Properties predicted by machine learning for possibly hypothetical materials

crystal	symmetry	method	estimated smallest direct band-gap energy Eg,dir [eV]
Fe4TlLiS6	No. 9	ML-r²SCAN	0.89
TlPtS2O8	No. 12	ML-r2SCAN+U	1.76
K8As2Te	R-3m	ML-r2SCAN+rVV10	0.84
LiAsCl6	No. 216	ML-HSE	2.06
(SH4)2Ca(SH3)2(C2O4)Cl2	P-1	ML-HSE	5.15
Bi2Cr2TaPaO14	No. 2	ML-HSE	3.34
La3TaO4Se2F2	Pnma	ML-r²SCAN	2.49
Rb6PbGe2O2S6	P-1	ML-rev-vdW-DF2	2.62
SiSe3O8	Ia-3	ML-r2SCAN+rVV10	4.52
SnCdLi2Se4	No. 4	ML-r2SCAN+rVV10	1.90
YAl2CrS6	Cm	ML-HSE	2.44
Ag2KCl3	No. 164	ML-HSE	3.76